Machine-learning estimates, not calculations

At the ML-predicted r²SCAN+rVV10 level, Pd4S(001) [P-42_1c] with a Mg(10-10) [P6_3/mmc] overlayer shows a work of separation W_sep of 3.59 J/m^2.

At the ML-predicted r²SCAN+rVV10 level, SiO2(100) [I-42d] with a CaAg(111) [Cmcm] overlayer (remark: this method failed a lab check: work of separation) shows a work of separation W_sep of 2.7 J/m^2.

According to ML-predicted r²SCAN+rVV10, P4/mmm NbRu(111) on F-43m ScPtSb(110) (remark: this method failed a lab check: work of separation) has a work of separation W_sep of 3.21 J/m^2.

At the ML-predicted r²SCAN+rVV10 level, BaPbO3(121) [Imma] with a NiSi(001) [Pnma] overlayer (remark: this method failed a lab check: work of separation) shows a work of separation W_sep of 3.21 J/m^2.

At the ML-predicted r²SCAN+rVV10 level, I4/mmm VNi3(112) on Cmc21 Si2N2O(010) (remark: this method failed a lab check: work of separation) shows a work of separation W_sep of 3.02 J/m^2.

According to ML-predicted r²SCAN+rVV10, Sb2Te2Se(0001) [R-3m] with an Ag(110) [Fm-3m] overlayer (remark: this method failed a lab check: work of separation) has a work of separation W_sep of 0.79 J/m^2.

According to ML-predicted r²SCAN+rVV10, Pnma SrNbO3(010) on Cmcm Sr3Sn2O7(100) (remark: this method failed a lab check: work of separation) has a work of separation W_sep of 3 J/m^2.

According to ML-predicted r²SCAN+rVV10, RbO(011) [Immm] with a VIr3(100) [Pm-3m] overlayer (remark: this method failed a lab check: work of separation) has a work of separation W_sep of 0.62 J/m^2.

According to ML-predicted r²SCAN+rVV10, Sr3GeO(100) [Pnma] with a TaSe3(10-2) [P2_1/m] overlayer (remark: this method failed a lab check: work of separation) has a work of separation W_sep of 1.41 J/m^2.

At the ML-predicted r²SCAN+rVV10 level, P63/mmc La(0001) on P63/mmc ZrNi3(10-10) shows a work of separation W_sep of 3.43 J/m^2.

At the ML-predicted r²SCAN+rVV10 level, the Hf(0001)/ZrSi(111) interface (remark: this method has passed no lab check, and failed one on pairs that react) shows a work of separation W_sep of 3.45 J/m^2.

According to ML-predicted r²SCAN+rVV10, Pm-3m ScPd3(110) on P6/mmm HfB2(11-20) has a work of separation W_sep of 4.09 J/m^2.

At the ML-predicted r²SCAN+rVV10 level, C2/c NdB3O6(10-1) on P42/nmc HfO2(001) shows a work of separation W_sep of 1.4 J/m^2.

At the ML-predicted r²SCAN+rVV10 level, GeO2(101) [P4_2/mnm] with a GeS(100) [Pnma] overlayer shows a work of separation W_sep of 0.44 J/m^2.

According to ML-predicted r²SCAN+rVV10, Lu(10-11) [P6_3/mmc] with a Ru(0001) [P6_3/mmc] overlayer has a work of separation W_sep of 4.17 J/m^2.

At the ML-predicted r²SCAN+rVV10 level, ZnAl2O4(100) [Fd-3m] with a Co2FeAl(110) [Fm-3m] overlayer (remark: this method failed a lab check: work of separation) shows a work of separation W_sep of 1.75 J/m^2.

At the ML-predicted r²SCAN+rVV10 level, MoO3(100) [Pnma] with a Ni3S2(01-12) [R32] overlayer (remark: this method failed a lab check: work of separation) shows a work of separation W_sep of 1.49 J/m^2.

At the ML-predicted r²SCAN+rVV10 level, GaN(0001)A [P6_3mc] with a MgPSe3(0001) [R-3] overlayer shows a work of separation W_sep of 1.07 J/m^2.

At the ML-predicted r²SCAN+rVV10 level, GaAs(111)B [F-43m] with a CdS(0001)B [P6_3mc] overlayer shows a work of separation W_sep of 1.08 J/m^2.

According to ML-predicted r²SCAN+rVV10, Fm-3m NdTe(100) on Fm-3m Ni(100) has a work of separation W_sep of 2.43 J/m^2.

According to ML-predicted r²SCAN+rVV10, BeTe(110) [F-43m] with a KAuO2(010) [Pmmm] overlayer has a work of separation W_sep of 0.24 J/m^2.

According to ML-predicted r²SCAN+rVV10, NdCd(110) [Pm-3m] with a HoMg(110) [Pm-3m] overlayer has a work of separation W_sep of 2.18 J/m^2.

At the ML-predicted r²SCAN+rVV10 level, PtS(001) [P4_2/mmc] with a TaC(100) [Fm-3m] overlayer (remark: this method failed a lab check: work of separation) shows a work of separation W_sep of 0.99 J/m^2.

At the ML-predicted r²SCAN+rVV10 level, P63/mmc MgMoN2(0001) on R3m ZrCl2(0001) shows a work of separation W_sep of 0.51 J/m^2.